Estimates for ideal, clean interfaces

| crystal | functional | remark | interfacial work of separation [J m-2] |
|---|---|---|---|
| P63/mmc WS2(0001) covered by P6/mmm MgB2(0001) | ML-predicted r²SCAN+rVV10 | this method failed a lab check: work of separation | 0.81 |
| R-3c GaF3(01-12) covered by Im-3m Fe(110) | ML-predicted r²SCAN+rVV10 | this method failed a lab check: work of separation | 0.97 |
| Im-3m Ta(110) covered by P63/mmc V2GaC(0001) | ML-predicted r²SCAN+rVV10 | - | 5.39 |
| P21212 Pd7Se4(110) covered by Pnma Ir2Si(001) | ML-predicted r²SCAN+rVV10 | - | 2.93 |